ML estimates (not first-principles results).

Q: What does ML-r2SCAN+rVV10 give for TaNb3Mo4W2O28 [Cm]?
A: The E_f is -2.46 eV/atom.

Task: estimate the ML-r2SCAN+U result for FeMnO2 [C2/m].
Answer: shear elastic modulus 56 GPa

Task: estimate the ML-r2SCAN+rVV10 result for a dilute Al impurity in Bi [R-3m].
Answer: ΔH_sol (elemental solute reference) 0.83 eV

Task: estimate the ML-r2SCAN result for Co2Pd4Sc5 [Pbam].
Answer: B_0 115 GPa

Q: What does ML-r2SCAN+rVV10 with HSE06 band edges give for the NaCl-type TbTe (100)/rhombohedral GeSb2Te4 (0001) contact (remark: this method failed a lab check; 4f levels left out)?
A: The electron barrier height is -0.26 eV.

Task: estimate the ML-HSE06 result for the Ag2MgO8SrV2(11-20) surface [P-3] (from the bulk band edges).
Answer: ionization energy 7.48 eV

Q: What does ML-r2SCAN give for the DyTi(1 0 0) surface [Pm-3m]?
A: The WF is 3.02 eV.

Q: What does ML-r2SCAN give for B8Co75Ti17 glass (remark: a learned potential made the glass; the modulus is about 15% above a fully relaxed glass's)?
A: The Young's modulus E is 155 GPa.